Rough figures, taken from calculations and perturbed at random.

Density functional theory with approximate hybrid DFT (HSE06) puts the binding energy (positive if they attract) (between neutral defects) for a Cl–As defect pair (ClC–AsSi) in 4H-SiC at about 2.39 eV.
The approximate hybrid DFT (HSE06) result for the binding energy (positive if they attract) (between neutral defects) of a vacancy–Mn defect pair (VGa–MnGa) in GaN is 1.20 eV.
For a P–F defect pair (PS–FS) in 2H-MoS2 (P6_3/mmc), the binding energy (positive if they attract) (between neutral defects) at the approximate hybrid DFT (HSE06) level of theory is about 1.53 eV.
For N on C's site next to P on C's site in 4H-SiC (P63mc), the binding energy (positive if they attract) (between neutral defects) at the approximate hybrid DFT (HSE06) level of theory is about 0.8 eV.
